Machine-learning estimates for real and hypothetical materials (not first-principles results)

Task: estimate the ML-r2SCAN result for the (001) surface of CaLaAgSeTe2 in Pnma.
Answer: ionization energy 4.77 eV

Q: What does ML-r2SCAN+rVV10 give for AsSb3S6 in Cmc21?
A: The hole mass is 1.68 m_e.

Task: estimate the ML-r2SCAN+rVV10 result for the (010) surface of P2S3O12 in P21/c.
Answer: surface energy 0.19 J/m2

Task: estimate the ML-RPBE result for the (01-18) surface of Zr2MnZn3 in R-3m.
Answer: adsorption energy of CO by RPBE -1.97 eV

Q: What does ML-r2SCAN+rVV10 with HSE06 band edges give for a film of cubic LaAlO3(110) on monoclinic Y2SiO5(11-1)?
A: The valence offset (film less substrate) is 0.57 eV.

Task: estimate the ML-r2SCAN result for SiGe(100) with a Cr3Ga overlayer.
Answer: interface energy 1.39 J/m²

Task: estimate the ML-r2SCAN+rVV10 result for the (111) surface of Zr3MoN6 in Cmc21.
Answer: surface energy 1.53 J/m2

Task: estimate the ML-r2SCAN+rVV10 result for the Pb(100)/1L MoTe2 junction.
Answer: unrelaxed work of separation 0.38 J/m²

Q: What does ML-r2SCAN give for BeAl2Ta2O9 in R-3c?
A: The mean lattice thermal conductivity with one isotope of each element at 300 K by the Boltzmann equation in r2SCAN is 12.0 W/(m K).

Q: What does ML-r2SCAN+rVV10 with HSE06 band edges give for a film of cubic TbN(100) on cubic TmN(100) (remark: 4f levels left out)?
A: The valence offset (film less substrate) is 0.04 eV.

Task: estimate the ML-r2SCAN result for the LuZnGa3I2O12(01-12) surface in R32 (from the bulk band edges).
Answer: ionization energy 6.91 eV

Task: estimate the ML-r2SCAN result for the Fe2Cu3Si(10-13) surface in P6_3/mmc.
Answer: surface energy 1.87 J/m2

Task: estimate the ML-r2SCAN+rVV10 result for the Ca2N/1L arsenene junction.
Answer: unrelaxed work of separation 1.72 J/m²

Q: What does ML-r2SCAN with HSE06 band edges give for Pr_Sr in Sr2In2O5 in Ima2 (remark: further charges may be stable; 4f levels left out)?
A: The transition level above valence band (+1/0) is 2.28 eV.

Q: What does ML-r2SCAN give for Fr3As2PtCl11 in R-3?
A: The bulk modulus is 12.5 GPa.

Q: What does ML-optB86b-vdW give for BeZn3In4B4S16 in P-1?
A: The estimated band gap is 1.77 eV.

Q: What does ML-r2SCAN give for a dilute solid solution of manganese in Mg in P6_3/mmc?
A: The heat of solution from its element is 0.44 eV.

Q: What does ML-r2SCAN give for the Zn3InO6(10-11) surface in R-3?
A: The work function is 6.16 eV.

Task: estimate the ML-r2SCAN+rVV10 with HSE06 band edges result for Fm-3m GeTe(111) on I4/mmm SnF4(001).
Answer: valence offset (film less substrate) 5.55 eV

Q: What does ML-r2SCAN+U+rVV10 give for TiCoBr2O2 in Pmmn (remark: without LO-TO splitting)?
A: The highest zone-center phonon frequency is 692 cm-1.

Q: What does ML-r2SCAN+rVV10 give for C16H12CdO5 in P2/c?
A: The bulk modulus is 19.9 GPa.

Q: What does ML-r2SCAN give for a dilute solid solution of iridium in fcc Cu?
A: The heat of solution from its element is 0.34 eV.

Task: estimate the ML-r2SCAN+rVV10 result for amorphous In63Ga16Ge11Zn10 oxide (remark: a learned potential made the glass).
Answer: formation energy -1.80 eV/atom

Task: estimate the ML-r2SCAN+rVV10 result for ordered Rb1.5Li0.5USe4 in Fdd2.
Answer: formation energy -1.33 eV/atom